# Machine-learning estimates for materials that may not exist

ML-r²SCAN+rVV10 run on interface between Sb(0001) and AlF3(01−12) (remark: this method failed a lab check) finished: work of separation W_sep = 0.22 J/m²
ML-r²SCAN+U run on CaRa(PO4)2 [C2/m], (11-2) surface finished: E_vac − E_VBM = 6.81 eV
ML-r2SCAN meta-GGA run on Ta in Al at 900 K finished: intergranular segregation free energy = -0.30 eV
ML-r²SCAN+rVV10 run on glassy 59SrO–41TeO2 (mol%) (remark: a learned potential made the glass) finished: mass density (ρ) = 4.92 g cm⁻³
ML-r²SCAN+rVV10 run on La4SiAs2Se [P2/m, #10] finished: formation energy from the elements = -1.70 eV per atom
an ML model of a dielectric-dependent hybrid + SOC run on junction between SrSn0.25Ti0.75O3 and LaAl0.5Ga0.5O3 on KTaO3(001) (remark: this method failed a lab check) finished: Ev(SrSn0.25Ti0.75O3) - Ev(LaAl0.5Ga0.5O3) = -0.05 eV
ML-HSE06 hybrid DFT run on Rb2AgO(TaO3) [Pmm2, #25] finished: predicted energy band gap = 3.70 eV
ML-r2SCAN meta-GGA run on a-HfO2–largely disordered Tl3Hf interface (remark: a learned potential made the glass; this method failed a lab check) finished: eWF = 3.60 eV
ML-r²SCAN with HSE06's shift run on melt-quenched amorphous Ge31Zr69 (remark: a learned potential made the glass; this method failed a lab check) finished: predicted Tauc band gap = 2.77 eV
ML-r²SCAN+U and HSE06 run on MnI2Cl8 [P42/n, #86] finished: static εr = 8.4
ML-r2SCAN meta-GGA run on Sc5Zn5Pd3Pt5 [Amm2, #38], Pd/Pt site exchange, charge: 0 finished: defect formation energy E_form of a closely spaced antisite pair = -0.07 eV
ML-r2SCAN meta-GGA run on SrGa2Si2 [Cmm2, #35] finished: ħω_p = 3.54 eV
ML-r2SCAN meta-GGA run on Ca3Sc2O6 [R3c, #161] finished: electronic contribution to the dielectric constant from r2SCAN = 3.91
ML-DFT (PBEsol) run on Ti3SbTe3(1 0 2) surface [P21/m, #11] finished: workfunction = 4.54 eV
ML-r²SCAN+rVV10 run on glassy Ge48As13Te30Se9 (remark: a learned potential made the glass) finished: mass density (ρ) = 5.28 g cm⁻³
ML-r²SCAN+U run on Pb2LaFeO6 [Fm-3m, #225], at 300 K finished: κL (isotopically pure) = 2.08 W/(m K)
ML-vdW-DF3-opt2 run on Sc8As6Se [P-42c, #112] finished: predicted energy band gap = 0.00 eV
ML-r2SCAN meta-GGA run on SrCoZnGe2 [P321, #150] finished: predicted energy band gap = 0.00 eV
ML-r2SCAN meta-GGA run on melt-quenched amorphous Fe56B27Co17 (remark: a learned potential made the glass) finished: formation energy E_f = -0.02 eV per atom
ML-r²SCAN+rVV10 run on TiTe2/1L-WSSe (Se side down) contact finished: unrelaxed work of adhesion = 0.28 J/m²
ML-r2SCAN meta-GGA run on barium zinc niobate(0001) surface [P-3m1, #164], from the bulk band edges finished: E_vac − E_VBM = 4.64 eV
ML-r2SCAN meta-GGA run on LaAgP4O12 [P21/c] finished: ion-clamped dielectric constant = 2.78
ML-r2SCAN meta-GGA run on SrPdCd2 [Cmcm] finished: formation energy from the elements = -0.52 eV per atom
ML-r²SCAN with hybrid band edges run on a-Si0.8Zn0.2O1.63N0.18/4H-SiC gate stack (remark: a learned potential made the glass; this method failed a lab check) finished: conduction band offset (Si0.8Zn0.2O1.63N0.18 minus 4H-SiC) = 1.85 eV